# Values estimated by a neural network for real and hypothetical materials (not simulated directly)

| Formula | Theory | Valence offset (film less substrate) [eV] |
|---|---|---|
| cubic LiCl(100) with a hexagonal AlN(10-10) overlayer | ML-r2SCAN+rVV10 with HSE06 band edges | 1.6 |
| rhombohedral NaNO3(0001) with a GaSe(0001) [P6_3/mmc] overlayer | ML-r2SCAN+rVV10 with HSE06 band edges | 2.7 |
| P4mm PbTiO3(100) on I-42d CuInSe2(101), fit 3 | ML-r2SCAN+rVV10 with HSE06 band edges | -1.2 |
| P21/c HfO2(10-1) on Fd-3m Ge(111), fit 2 | ML-r2SCAN+rVV10 with HSE06 band edges | -3.8 |
| monoclinic AlNbO4(20-1) with a cubic InP(110) overlayer | ML-r2SCAN+rVV10 with HSE06 band edges | 1.9 |
| cubic SrTiO3(110) with a cubic GaN(111)A overlayer | ML-r2SCAN+rVV10 with HSE06 band edges | 1.0 |
| monoclinic As2Te3(201) with a tetragonal BaHBr(001) overlayer | ML-r2SCAN+rVV10 with HSE06 band edges | -1.2 |
| tetragonal SrCu2O2(100) with a cubic BN(100) overlayer | ML-r2SCAN+rVV10 with HSE06 band edges | 0.1 |